Formula; Symmetry; System; Functional; Remark; Result
amorphous Sb36As15Se49; -; -; ML-r2SCAN+D3; a learned potential made the glass; formation energy -0.1 eV/atom
a-(SiO₂)₀.₆₀₁(Al₂O₃)₀.₂₇₃(P₂O₅)₀.₁₂₆; -; -; ML-r2SCAN with HSE06's shift; "a learned potential made the glass; this method failed a lab check"; predicted Tauc gap 6.9 eV
AlBF₂O₃Pb; P6̄2c, hexagonal; one aluminum and one boron atom with their lattice sites swapped, charge: 0; ML-r2SCAN meta-GGA; -; energy to exchange two nearby atoms 2.3 eV
junction between ZnₓCd₁₋ₓSe (x = 0.5625) and In₀.₂₅Al₀.₇₅As₀.₅₆₂₅Sb₀.₄₃₇₅ grown on InP(110); -; -; ML-HSE06 + spin-orbit coupling; this method failed a lab check; electron barrier from the first layer into the second 0.8 eV
a-Na₅₂Si₃As₄₅ (at.%); -; -; ML-r2SCAN with HSE06's shift; "a learned potential made the glass; this method failed a lab check"; predicted Tauc gap 1.6 eV
N₂O₇Zr; P2₁/m, monoclinic; -; ML-r2SCAN meta-GGA; -; bulk modulus 20 GPa
Al₄C₂SSe; I4̄, tetragonal; Mg dopant on an Al site; an ML model of the study of a defect (r2SCAN, against HSE06's band edges); further charges may be stable; defect's formation energy in mid-gap, under the growth that favours it 2.6 eV
(111)-oriented Co₈Ni₃Zr₅ surface; P4/mmm, tetragonal; -; ML-r2SCAN meta-GGA; -; surface energy 2.3 J/m²
(0001)-oriented GaN₅Si₃ surface; P6̄, hexagonal; from the bulk band edges; ML-HSE06 hybrid DFT; -; ionization energy 6.5 eV
NbPtAl; F-43m; Nb migration by the vacancy mechanism, charge: 1, path: the easiest; ML-r2SCAN+rVV10 on a learned potential's paths; -; migration barrier 2.1 eV
CdAl2Se2S2; C2; O on S's site; ML-HSE06 hybrid DFT; further charges may be stable; transition level above valence band (0/-1) 3.2 eV
CrB/InAlAs₂ (110) Schottky junction; -; -; ML-r2SCAN meta-GGA; -; interface energy 2.1 J/m²
a-(P₂O₅)₀.₇₅(B₂O₃)₀.₂₅; -; -; ML-r2SCAN meta-GGA; a learned potential made the glass; static dielectric constant 4.8
(112̄0)-oriented Ag₃F₃₂Na₄Nb₅ surface; R3c, rhombohedral; from the bulk band edges; ML-HSE06 hybrid DFT; -; ionization energy 8.4 eV
CuHgMn2O6; P-1; -; ML-r2SCAN+U; -; bulk modulus 94 GPa
Ra3Sn; Pnma; (100) surface; ML-r2SCAN meta-GGA; -; work function 2.1 eV